# Machine-learning estimates for possibly hypothetical materials

We ran ML-HSE06 on TbGa3C3 (R3) (remark: 4f levels left out) and found that its predicted bandgap is 0.9 eV.
When Ba2MnIrO6 (C2/m) is calculated with ML-HSE06, the predicted bandgap is 1.1 eV.
When CaMn2O5 (P21/c) is calculated with ML-DD-r2SCANH with spin-orbit coupling, the predicted bandgap is 3.2 eV.
When Na3V5O14 (P-1) is calculated with ML-HSE06, the predicted bandgap is 3.5 eV.